# Estimates from a network trained on simulations for known or invented materials (not calculations)

1. amorphous Te-Ge-Se (39 at.% Ge and 10 at.% Se, balance Te): ML-r²SCAN+rVV10 (remark: a learned potential made the glass) ΔE_form 0.0 eV per atom
2. K2LiCdCl5 in Cmc21: ML-r²SCAN+rVV10 conduction-band effective mass 0.6 m_0
3. Zn4Ag5Bi6Sb5Te20(110) in P2/m: ML-r²SCAN+rVV10 surface energy 0.4 J m-2
4. Sc3RuZn8 in P3m1: ML-PBEsol + SOC intrinsic resistivity at 300 K 72 micro-ohm cm
5. Be5Au/diamond(111): ML-r²SCAN interfacial energy σ 2.4 J m-2
6. amorphous Se-Te-Ge (32 at.% Te and 7 at.% Ge, balance Se): ML-r²SCAN+rVV10 (remark: a learned potential made the glass) density 4.8 g/cm³
7. BaSr3GeRu2CO13 in P2/c, (001) surface: ML-r²SCAN surface energy 0.7 J m-2
8. C13H14BrNO in P-1: ML-HSE06 estimated energy gap 4.0 eV